Estimated by a model fitted to DFT

At the surrogate r2SCAN+rVV10 level, HfIr3(110) deposited on ThGe(100) shows a work of separation of 4.2 J/m².

At the surrogate r2SCAN+rVV10 level, I4/mmm TiAl3(001) on Pm-3m PbTiO3(110) (remark: this method failed a lab check: work of separation) shows a work of separation of 2.2 J/m².

At the surrogate r2SCAN+rVV10 level, scandium antimonide (100) deposited on ScPdSb(100) (remark: this method failed a lab check: work of separation) shows a work of separation of 1.3 J/m².

At the surrogate r2SCAN+rVV10 level, scandium trialuminide (100) deposited on magnesium silicon arsenide (001) (remark: this method failed a lab check: work of separation) shows a work of separation of 1.8 J/m².

According to surrogate r2SCAN+rVV10, β-gallia-type gallium oxide (100) with a tantalum(110) overlayer (remark: this method failed a lab check: a work of adhesion's change between two substrates) has a work of separation of 2.1 J/m².

At the surrogate r2SCAN+rVV10 level, TiTc(100) deposited on mercury polonide (100) shows a work of separation of 3 J/m².

According to surrogate r2SCAN+rVV10, diplatinum silicide (101) deposited on YCo5(10-10) has a work of separation of 3.3 J/m².

At the surrogate r2SCAN+rVV10 level, Co2MnSi(211) deposited on CaMgC2O6(10-14) (remark: this method failed a lab check: work of separation) shows a work of separation of 0.8 J/m².

According to surrogate r2SCAN+rVV10, tungsten ditelluride (001) deposited on cubic zirconia(111) (remark: this method failed a lab check: work of separation) has a work of separation of 0.4 J/m².

At the surrogate r2SCAN+rVV10 level, Pm-3m Cu3Au(111) on P21/m ZrSe3(001) (remark: this method failed a lab check: work of separation) shows a work of separation of 1.1 J/m².

At the surrogate r2SCAN+rVV10 level, thorium(111) deposited on Zr3Al3C5(0001) shows a work of separation of 2.6 J/m².

At the surrogate r2SCAN+rVV10 level, calcium iodide (0001) deposited on hexagonal molybdenum ditelluride (0001) shows a work of separation of 0.2 J/m².

According to surrogate r2SCAN+rVV10, ruthenium(10-11) deposited on vanadium dihydride (110) has a work of separation of 4 J/m².

At the surrogate r2SCAN+rVV10 level, germanium monosulfide (001) deposited on beryllium selenide (100) shows a work of separation of 0.4 J/m².

At the surrogate r2SCAN+rVV10 level, yttrium tetraboride (001) deposited on Ba2ZrS4(001) (remark: this method failed a lab check: work of separation) shows a work of separation of 2.1 J/m².

According to surrogate r2SCAN+rVV10, Fm-3m Ca(111) on Pm-3m Sr3SnO(110) has a work of separation of 0.7 J/m².

At the surrogate r2SCAN+rVV10 level, Pm-3m NbRh3(100) on C2/m Sb2AsS2(20-1) (remark: this method failed a lab check: work of separation) shows a work of separation of 2.2 J/m².

According to surrogate r2SCAN+rVV10, P63/mmc PtSn(10-10) on P4/mmm MnPd(001) has a work of separation of 2.9 J/m².

According to surrogate r2SCAN+rVV10, hexagonal yttrium disilicide (10-11) deposited on ytterbium disilicide (10-11) has a work of separation of 1.7 J/m².

At the surrogate r2SCAN+rVV10 level, Fm-3m Ir(111) on Fm-3m PtSn2(110) shows a work of separation of 2.9 J/m².

According to surrogate r2SCAN+rVV10, Fm-3m ZrC(100) on I4/m XeIF7(001) (remark: this method failed a lab check: work of separation) has a work of separation of 0.6 J/m².

At the surrogate r2SCAN+rVV10 level, Pm-3m RuAl(100) on P21/m MoTe2(001) shows a work of separation of 2.3 J/m².

According to surrogate r2SCAN+rVV10, α-W(111) deposited on MgAu(111) has a work of separation of 3.8 J/m².

According to surrogate r2SCAN+rVV10, LaRh(010) deposited on iridium(110) has a work of separation of 3.9 J/m².